Surrogate-model predictions for known or invented materials

At the ML model of a dielectric-dependent hybrid+SOC level, the CaSn0.5Zr0.5O3/SrSn0.5Hf0.5O3 interface, (001) orientation, at the in-plane lattice constant of PbHf0.5Ge0.5O3 (remark: this method failed a lab check) shows a hole barrier from CaZr0.5Sn0.5O3 into SrHf0.5Sn0.5O3 of 0.05 eV.

At the ML model of a dielectric-dependent hybrid+SOC level, the β-Ga2O3/β-Al1.25In0.5Ga0.25O3 interface, (010) orientation, at the in-plane lattice constant of β-Al1.25Ga0.75O3 (remark: this method failed a lab check) shows an electron barrier from β-Ga2O3 into β-Al1.25In0.5Ga0.25O3 of 0.32 eV.

According to ML-r2SCAN, silver containing dissolved manganese at 650 kelvin has a grain-boundary segregation free energy ΔG_seg of -0.01 eV.

According to ML-r2SCAN, the (100) facet of cubic WRe2Ge in #225 has an electron work function of 4.45 eV.

At the ML model of a dielectric-dependent hybrid+SOC level, β-Al1.5In0.25Ga0.25O3/β-Al0.25In0.25Ga1.5O3 on β-Al0.75In0.25GaO3(001) (remark: this method failed a lab check) shows an electron barrier from β-Al1.5In0.25Ga0.25O3 into β-Al0.25In0.25Ga1.5O3 of -0.85 eV.

According to ML-HSE06, orthorhombic BePtBr6 in #72 has an optical permittivity ε_opt of 4.21.

According to ML-r2SCAN, the (10-10) facet of trigonal Cs2KCu44Ag6 in #143 has a specific surface energy of 0.74 J/m^2.

At the ML-r2SCAN level, monoclinic Y8Zn7P2Ru6 in #5 shows an enthalpy of formation of -0.59 eV/atom.

According to ML-r2SCAN, rhombohedral Ca3Pb(CO3)4 in #155 has a hole effective mass m_p* of 4.3 m_e.

According to ML-r²SCAN+U, a neutral O vacancy defect (Vac_O) in tetragonal ZnLaGeTiO6 in #123 (O-rich chemical potentials) has an E_f of 4.34 eV.

According to ML-r²SCAN+rVV10 with HSE06 band edges, the LaInO3(001)/Nb2O5(100) heterojunction has a hole barrier from LaInO3 into Nb2O5 of 0.25 eV.

At the ML-r2SCAN level, orthorhombic VNi2Rh5 in #42 shows a modulus of elasticity in shear of 117 GPa.

At the ML-r2SCAN level, orthorhombic GaTi2SbO8 in #71 (at 300 kelvin) shows a phonon thermal conductivity of the isotopically pure crystal of 10.2 W/(m·K).

At the ML-HSE06 level, amorphous Se0.71Te0.29 (remark: a learned potential made the glass) shows a predicted bandgap without tail states of 1.59 eV.

At the ML-r2SCAN level, the (211) facet of cubic Zr3Sn in #223 shows an electron work function of 3.62 eV.

According to ML-r²SCAN+rVV10, a GaP(100)/BaMoO4(101) stack (remark: this method failed a lab check) has an interface separation energy of 0.73 J/m^2.

At the ML-r2SCAN level, triclinic K8SrCaTe4ReO20(PO4) in #1 shows a modulus of elasticity in shear of 15.1 GPa.

According to ML-r2SCAN, the a-SiO2/a-HfO2 interface with Ag–Sm oxide interlayer (cation ratio 50:50) (remark: a learned potential made the glass; this method failed a lab check; the HfO2 is largely crystalline) has a shift in threshold voltage of -0.842 V.

According to an ML model of an optimally tuned hybrid with spin-orbit coupling, monoclinic AgAu2Sc6Ga3Te15 in #8 has a predicted E_gap of 0.81 eV.

According to ML-r²SCAN+rVV10, Ru(10-11)/single-layer WSSe (S side down) has a work per unit area to rigidly separate the interface of 1.58 J/m^2.

According to ML-r2SCAN, Rb3PaZn3PbO3F10 in P1 has a hole effective mass m_p* of 2.79 m_e.

According to ML-r2SCAN, tetragonal LaBiO2F2 in #115 has an effective mass of electrons of 0.56 m_e.

According to ML-r²SCAN+rVV10, AgBiS in Ama2 has a modulus of elasticity in shear of 9.8 GPa.

At the ML-r²SCAN+rVV10 with HSE06 band edges level, Ti3Al(0001) on a SrF2(110) substrate (remark: this method failed a lab check) shows an electron injection barrier of 1.73 eV.

At the ML-PBE0 level, triclinic LaSnWO7 in #2 shows a static relative permittivity of 16.2.

According to ML-r2SCAN, the (210) facet of cubic TiRu3 in #225 has an electron work function of 4.31 eV.

According to ML-r²SCAN+rVV10, NH4Cl in P4/nmm has an effective mass of electrons of 0.44 m_e.

At the ML-r2SCAN level, amorphous W0.62Zr0.38 (remark: a learned potential made the glass; the modulus is about 15% above a fully relaxed glass's) shows an E of 128 GPa.

At the ML-r2SCAN level, monoclinic Sr5Ir2 in #15 shows an unscreened plasma frequency of 1.97 eV.

According to ML-r²SCAN with hybrid band edges, Ga0.9Ba0.1O1.05N0.26 on a GaN substrate (remark: a learned potential made the glass; this method failed a lab check) has a conduction band offset (barrier for electrons) of 0.44 eV.

According to ML-r2SCAN, orthorhombic Zr2BiCuS5 in #62 has an enthalpy of formation of -1.25 eV/atom.

At the ML-r²SCAN+rVV10 level, Fm-3m CdF2(111) on I41/amd ScVO4(101) (remark: this method failed a lab check) shows an interface separation energy of 0.89 J/m^2.